formula  functional  electron barrier [eV]
Na(110) on La-ended La2SiO5(010) (X1 oxyorthosilicate structure)  ML-r2SCAN+rVV10 with HSE06 band edges  1.3